Neural-network predictions for possibly hypothetical materials.

1. LiLu(SO4)2 (R-3, no. 148): ML-r2SCAN meta-GGA electron mass (in the ab plane) 1.16 m_e